Surrogate-model predictions for known or invented materials (not calculations):

(101) stannite Cu2NiSnSe4 surface / ML-r²SCAN / surface energy 0.45 J/m2
largely disordered La3Cr/a-ZrO2 interface / ML-r²SCAN (remark: a learned potential made the glass; this method failed a lab check) / effective gate work function φ_m,eff 3.53 eV
hexagonal AlAs (P63mc, #186), Al(As) defect / ML-r2SCAN+rVV10 with HSE06 band edges (remark: further charges may be stable) / charge-state transition level (+/0) referenced to the VBM 0.57 eV
monoclinic Ag2MgGeTe2S2 (C2, #5), Ga(Ge) defect, in the growth environment that most promotes this defect / ML-r2SCAN+rVV10 with HSE06 band edges (remark: further charges may be stable) / ΔH_f (E_F = E_VBM + E_g/2) 0.33 eV
crystalline RuZn on amorphous HfO2 with 7 O/nm² between them / ML-r²SCAN (remark: a learned potential made the glass; this method failed a lab check) / effective gate work function φ_m,eff 5.21 eV
KSe (P63/mmc), interstitial Cl / an ML model of the study of a defect (r2SCAN+rVV10, against HSE06's band edges) (remark: further charges may be stable) / E_f(defect) at E_F = (E_V + E_C)/2 for the most favorable chemical potentials 0.82 eV
InCo2O4 (C2/c) / ML-r2SCAN+U / hole effective mass 3.6 mₑ
BiYErAlO6 (P42) / ML-GW (G₀W₀@HSE06) (remark: 4f levels left out) / estimated VBM–CBM gap 4.44 eV
amorphous Y–As–Se (66 at.% Y, 22 at.% As and 12 at.% Se) / ML-r2SCAN+rVV10 (remark: a learned potential made the glass) / formation energy relative to the pure elements -1.02 eV atom⁻¹
orthorhombic Ca2Pt4Zn5 (Fmmm, #69) / ML-r²SCAN / plasma energy 3.85 eV
Li2NiTiO4 (C2/m) / ML-HSE06, on the structure from r2SCAN+U / high-frequency dielectric constant 4.34
hexagonal RuSe2 (P63/mmc, #194) / ML-r2SCAN+D4 / average LTC at 300 K excluding isotope scattering, from r2SCAN Boltzmann transport calculations 34 W/(m·K)
orthorhombic InGeP (Imm2, #44) / ML-TASK / estimated VBM–CBM gap 1.19 eV
antifluorite Ir2P(110) on a tetragonal SnO2(110) substrate / ML-r2SCAN+rVV10 with HSE06 band edges (remark: this method failed a lab check) / barrier height Φ_Bn -0.01 eV
orthorhombic CsCuSiSe3 (Cmcm, #63) / ML-r2SCAN+rVV10 / static k value 7.8
a-Nb0.6Ge0.4O2.3 on AlGaAs2 / ML-r2SCAN with hybrid band edges (remark: a learned potential made the glass; this method failed a lab check) / band offset CBM(Nb0.6Ge0.4O2.3) − CBM(AlGaAs2) 0.20 eV
Tl(HSeO3)(SeO3) (Cc), Ni on O's site / ML-DD-RSH-CAM (remark: further charges may be stable) / charge-state transition level (0/-) referenced to the VBM 4.00 eV
amorphous S0.65Te0.14As0.11Si0.1 / ML-r2SCAN+D3 (remark: a learned potential made the glass) / energy of formation (E_form) -0.16 eV atom⁻¹
amorphous La0.67Hf0.33O1.67 / ML-r2SCAN+rVV10 (remark: a learned potential made the glass) / formation energy relative to the pure elements -3.74 eV atom⁻¹
Ca3Zn3Te2O12 (Ia-3d), As on Te's site / ML-HSE06 (remark: further charges may be stable) / charge-state transition level (+/0) referenced to the VBM 0.55 eV
CaHf2TiP4 (Cm), (101) surface / ML-r²SCAN / work function φ 3.74 eV
Ti2MnZn3Ir2Au2 (Imma), (110) surface / ML-r2SCAN+rVV10 / work function φ 4.48 eV
orthorhombic IrSn (Pnma, #62), tin–iridium anti-site defect pair, charge: 0 / ML-r²SCAN / antisite pair formation energy (nearby sites) 2.71 eV
tetragonal Be2NiO3 (P-4m2, #115) / ML-r²SCAN / average LTC at 300 K excluding isotope scattering, from r2SCAN Boltzmann transport calculations 123 W/(m·K)